Neural-network predictions for possibly hypothetical materials

| crystal | symmetry | case | functional | remark | result |
|---|---|---|---|---|---|
| LuNbO4 | C2/c | fluorine interstitial (F(i)) | an ML model of the study of a defect (r²SCAN, against HSE06's band edges) | further charges may be stable | E_f(defect) at EF = (EV + EC)/2 for the most favorable chemical potentials 2.1 eV |
| AgHg2AlS4 | I-42m | lithium interstitial (Li(i)) | an ML model of the study of a defect (r²SCAN, against HSE06's band edges) | further charges may be stable | E_f(defect) at EF = (EV + EC)/2 for the most favorable chemical potentials 0.2 eV |
| La4TiO8 | C2/m | interstitial Cl | an ML model of the study of a defect (r²SCAN, against HSE06's band edges) | further charges may be stable | E_f(defect) at EF = (EV + EC)/2 for the most favorable chemical potentials 1.6 eV |
| MgSiAsP | Cc | phosphorus vacancy (V(P)), defect formation energy minimized over growth conditions | ML-r²SCAN with HSE06 band edges | further charges may be stable | midgap formation energy 2.7 eV |